1. glassy Zr<sub>20.8</sub>Si<sub>13.9</sub>O<sub>56.8</sub>N<sub>8.5</sub>: ML-r2SCAN+rVV10 (remark: a learned potential made the glass) energy of formation -3.08 eV/atom
2. MnTiO<sub>3</sub> (10-14) on a MgGeP<sub>2</sub> (100) substrate: ML-r2SCAN+rVV10 (remark: this method failed a lab check) interface separation energy 1.06 J/m²
3. W3Ir on amorphous HfSiO4: ML-DFT-r2SCAN (remark: a learned potential made the glass; this method failed a lab check) effective metal work function 4.39 eV
4. NaZnMoO<sub>4</sub>(OH) (space group Pnma): ML-DFT-r2SCAN effective mass of electrons 2.8 m_e
5. Cu2CTe3 (space group C2/m), neutral C vacancy, C-rich: ML-DFT-r2SCAN defect formation enthalpy ΔH<sub>f</sub> 0.89 eV
6. ScSi (001) on a B3 AgCl (110) substrate: ML-r2SCAN+rVV10 with HSE06 band edges (remark: this method failed a lab check) electron injection barrier 0.31 eV
7. HfC on GaAs(110): ML-DFT-r2SCAN interface energy 0.73 J/m²
8. RhGe/Si (110) interface: ML-DFT-r2SCAN interface energy 0.17 J/m²
9. BaEuTa<sub>4</sub>S<sub>12</sub> (space group P4/mmm): ML-DFT-r2SCAN ħω_p 1.10 eV
10. beta-carbon nitride: ML-r2SCAN, quasi-harmonic to first order average linear CTE at room temperature (r2SCAN) 2.6 ×10⁻⁶ K⁻¹
11. BaLaSe<sub>2</sub>Cl (space group P-1): ML-r2SCAN+rVV10 shear modulus G 15.5 GPa
12. C<sub>13</sub>H<sub>17</sub>IF<sub>2</sub>O<sub>3</sub>S (space group P-1): ML-r2SCAN+rVV10 E<sub>form</sub> -0.30 eV/atom
13. Eu/H-terminated diamond (110) interface: ML-DFT-r2SCAN interface energy -0.38 J/m²
14. Lu5W2N5 (space group I4/mmm): ML-DFT-r2SCAN bulk elastic modulus 203 GPa
15. amorphous As13Sb7Te54Se26: an ML model of a learned potential density (d) 5.35 g/cm³
16. LiBaBO<sub>3</sub> (space group P2<sub>1</sub>/c): ML-DFT-r2SCAN clamped-ion permittivity ε<sub>∞</sub> computed with the r2SCAN functional 3.04
17. Hf<sub>2</sub>Ni<sub>2</sub>AlSb (space group I-42d): ML-DFT-r2SCAN E<sub>form</sub> -0.71 eV/atom
18. Sr<sub>3</sub>SiO (100) on a CdTe (110) substrate: ML-r2SCAN+rVV10 (remark: this method failed a lab check) interface separation energy 1.25 J/m²
19. CrMn<sub>2</sub>Pd (space group P4/mmm): ML-DFT-r2SCAN predicted energy gap 0.00 eV
20. (111) Yb<sub>2</sub>MgSe<sub>4</sub> spinel surface: ML-DFT-r2SCAN surface energy per unit area 0.66 J/m²
21. a-SiO<sub>2</sub>/a-HfO<sub>2</sub> (oxide layer: 75% Ta + 25% Tl): ML-DFT-r2SCAN (remark: a learned potential made the glass; this method failed a lab check; the HfO2 is largely crystalline) Vth change -0.452 V
22. WOCl<sub>2</sub>Br<sub>2</sub> (space group C2/m): ML-r2SCAN+rVV10 predicted energy gap 1.34 eV
23. (001) ScSb<sub>24</sub>As<sub>7</sub>S<sub>48</sub> surface (space group Cm): ML-DFT-r2SCAN ionisation energy 5.74 eV
24. Ge<sub>3</sub>Si<sub>13</sub> (space group P1), As-for-Ge substitution (As<sub>Ge</sub>): ML-r2SCAN with HSE06 band edges (remark: further charges may be stable) charge-state transition level (+/0) referenced to the VBM 1.06 eV
25. BP (110) deposited on BaB<sub>2</sub>O<sub>4</sub> (11-20): ML-r2SCAN+rVV10 with HSE06 band edges VBM of BP relative to BaB<sub>2</sub>O<sub>4</sub> 3.00 eV
26. V<sub>2</sub>Fe<sub>11</sub>SnP<sub>6</sub>O<sub>33</sub> (space group P-1): ML-r2SCAN+U E<sub>form</sub> -2.12 eV/atom
27. scandia (Sc<sub>2</sub>O<sub>3</sub>) (space group C2/m), (010) face, from the bulk band edges: ML-DFT-r2SCAN ionisation energy 5.38 eV
28. ScAu/InAs (001) interface: ML-r2SCAN with HSE06 band edges (remark: this method failed a lab check) electron injection barrier -0.60 eV
29. glassy Si<sub>22.1</sub>Ta<sub>7.9</sub>Sr<sub>3</sub>O<sub>67</sub>: ML-DFT-r2SCAN (remark: a learned potential made the glass) predicted electronic band gap taking tail states into account 3.97 eV
30. Y<sub>4</sub>Mo<sub>2</sub>Zn<sub>3</sub>C<sub>3</sub> (space group C2/c): ML-DFT-r2SCAN E<sub>form</sub> -0.39 eV/atom
31. TaRu (101) on a HfRu (110) substrate: ML-r2SCAN+rVV10 (remark: this method failed a lab check) interface separation energy 5.09 J/m²
32. In<sub>16</sub>SiSe<sub>8</sub>S<sub>15</sub> (space group Cm): ML-HSEsol E<sub>form</sub> -0.59 eV/atom